{"formula": "Ni6SbAs", "sg": "P4/mmm, no. 123", "xc": "ML-r2SCAN", "ΔH_f [eV per atom]": -0.10}
{"formula": "Fm-3m Cu(100) on R-3m CaGa2As2(11-20)", "xc": "ML-r2SCAN+rVV10 with HSE06 band edges", "remark": "this method failed a lab check", "electron injection barrier [eV]": 0.78}
{"formula": "In0.5625Ga0.4375As/InAs0.8125Sb0.1875 on In0.75Al0.25As(001)", "xc": "ML-HSE06 + spin-orbit coupling", "remark": "this method failed a lab check", "conduction band discontinuity ΔE_c (positive if higher in InAs0.8125Sb0.1875) [eV]": -0.07}
{"formula": "CsLiMgH4", "sg": "P63mc", "xc": "ML-r2SCAN", "optical dielectric constant calculated with r2SCAN": 3.15}
{"formula": "Pt6InGa5", "sg": "P6/mmm", "xc": "ML-LDA", "ΔH_f [eV per atom]": -0.61}
{"formula": "Ga7BiAg8O16 (120)", "sg": "P1, no. 1", "xc": "ML-r2SCAN", "E_surf [J/m^2]": 0.83}
{"formula": "Au4Ga3In3La4", "sg": "C2/m, no. 12", "xc": "ML-r2SCAN", "ΔH_f [eV per atom]": -0.79}
{"formula": "InZr2C (0001)", "sg": "R-3m, no. 166", "xc": "ML-RPBE", "H adsorption energy (RPBE) [eV]": -1.29}
{"formula": "β-(Al0.375Ga0.625)2O3–β-(Al0.625Ga0.375)2O3 heterointerface grown on β-Al0.5Ga1.5O3(001)", "xc": "an ML model of a dielectric-dependent hybrid + spin-orbit coupling", "remark": "this method failed a lab check", "conduction band discontinuity ΔE_c (positive if higher in β-Al1.25Ga0.75O3) [eV]": 0.48}
{"formula": "HfZrSnO6", "sg": "P-1", "xc": "ML-r2SCAN", "ε_∞": 4.43}
{"formula": "amorphous zirconium titanium niobium oxide (Zr0.57Ti0.3Nb0.13O2.065)", "xc": "ML-r2SCAN with HSE06's shift", "remark": "a learned potential made the glass; this method failed a lab check", "predicted Tauc band gap [eV]": 4.27}
{"formula": "Sn(101)/1L-HfSe2 junction", "xc": "ML-r2SCAN+rVV10 with HSE06 band edges", "remark": "this method failed a lab check", "electron injection barrier [eV]": 0.23}
{"formula": "perovskite LuLaO3", "xc": "ML-HSE06", "ε_∞": 4.07}
{"formula": "amorphous La0.9Zn0.1O1.45 in contact with InP", "xc": "ML-r2SCAN with hybrid band edges", "remark": "a learned potential made the glass; this method failed a lab check", "conduction-edge offset (barrier for electrons) [eV]": 2.43}
{"formula": "Tl(0001)/1L-arsenene junction", "xc": "ML-r2SCAN+rVV10", "rigid work of separation [J/m^2]": 0.48}
{"formula": "InAlSb (In content 37.5%)–InAsP (P content 18.75%) heterointerface grown on InAs(001)", "xc": "ML-HSE06 + spin-orbit coupling", "remark": "this method failed a lab check", "conduction band discontinuity ΔE_c (positive if higher in InAs0.8125P0.1875) [eV]": -1.27}
{"formula": "Mg7Al22Sn2Pd6", "sg": "Amm2", "case": "(106) surface", "xc": "ML-PBEsol", "E_surf [J/m^2]": 1.01}
{"formula": "CuAu(101) on top of Te(10-10)", "xc": "ML-r2SCAN+rVV10 with HSE06 band edges", "remark": "this method failed a lab check", "electron injection barrier [eV]": 0.20}
{"formula": "amorphous Se-Ga-Te (6 at.% Ga and 4 at.% Te, balance Se)", "xc": "ML-r2SCAN+rVV10", "remark": "a learned potential made the glass", "ΔE_form [eV per atom]": 0.01}
{"formula": "Ag(110)/1L-arsenene junction", "xc": "ML-r2SCAN+rVV10 with HSE06 band edges", "remark": "this method failed a lab check", "electron injection barrier [eV]": 0.50}
{"formula": "La2SiO5(100)/GaAs(111)B junction", "xc": "ML-r2SCAN+rVV10 with HSE06 band edges", "valence band discontinuity ΔE_v (positive if higher in La2SiO5) [eV]": -3.25}
{"formula": "amorphous Hf-doped SiO2 (21 cation % Hf)", "xc": "ML-r2SCAN+rVV10", "remark": "a learned potential made the glass", "ΔE_form [eV per atom]": -3.09}
{"formula": "CuAu2O4", "sg": "Cmmm", "case": "(110) surface", "xc": "ML-r2SCAN", "ionisation energy [eV]": 6.23}
{"formula": "Hf7Te8", "sg": "P-43m, no. 215", "xc": "ML-r2SCAN", "rigidity modulus [GPa]": 40.6}
{"formula": "cubic GaN(100)/rhombohedral GeTe(11-20) junction, lattice match 2", "xc": "ML-r2SCAN+rVV10 with HSE06 band edges", "valence band discontinuity ΔE_v (positive if higher in GaN) [eV]": -2.32}
{"formula": "Ni3Ge on an AlP(110) substrate", "xc": "ML-r2SCAN", "specific interfacial energy [J/m^2]": 0.99}
{"formula": "Ga2Se3 (10-10)", "sg": "P6_1, no. 169", "case": "from the bulk band edges", "xc": "ML-r2SCAN+rVV10", "ionisation energy [eV]": 5.78}
{"formula": "Li4Ni3Mn3O12", "sg": "P-1", "xc": "ML-HSE06", "predicted bandgap [eV]": 1.74}
{"formula": "NaCaZr2SbS4", "sg": "Amm2", "xc": "ML-r2SCAN", "bulk elastic modulus [GPa]": 60}
{"formula": "ScZn3Cs2F12", "sg": "R-3m, no. 166", "xc": "ML-r2SCAN", "ΔH_f [eV per atom]": -2.96}
{"formula": "Y2Li2Ge3", "sg": "Cmcm, no. 63", "xc": "ML-r2SCAN", "ΔH_f [eV per atom]": -0.76}
{"formula": "AlRuMnMo", "sg": "P-1, no. 2", "xc": "ML-r2SCAN", "Drude plasma energy ħΩ_p [eV]": 2.36}